Machine-learning estimates for materials that may not exist:

[ML-hybrid DFT (HSE06)] tetragonal HgBe3O4 in I-42m: formation energy from the elements = -2.04 eV per atom
[ML-hybrid DFT (HSE06)] amorphous 44.9Al2O3–29SrO–26.1SiO2 (mol%) (remark: a learned potential made the glass): predicted band gap including tail states = 5.22 eV
[ML-hybrid DFT (HSE06)] triclinic Ca4Np2Tl6Te3Se9 in P-1: predicted VBM–CBM gap = 0.53 eV
[ML-r2SCAN+rVV10] 1L-SnSe2 contacted by NiSi2(110): unrelaxed work of adhesion = 0.51 J/m²
[ML-DFT (r2SCAN)] triclinic manganese tetraphosphide (MnP4) in P-1: shear modulus μ = 126 GPa
[ML-r2SCAN with HSE06's shift] amorphous Al46Zr44Co10 oxide (remark: a learned potential made the glass; this method failed a lab check): predicted Tauc-plot optical bandgap = 4.76 eV
[ML-DFT (r2SCAN)] (001)-oriented monoclinic FrF5 surface in C2/c: ionization potential = 7.74 eV
[an ML model of a dielectric-dependent hybrid + SOC] β-(InxGa1−x)2O3 (x = 0.25)/β-Al1.25In0.25Ga0.5O3, pseudomorphic on β-Al1.25In0.25Ga0.5O3(010) (remark: this method failed a lab check): E_c(β-Al1.25In0.25Ga0.5O3) - E_c(β-In0.5Ga1.5O3) = 1.31 eV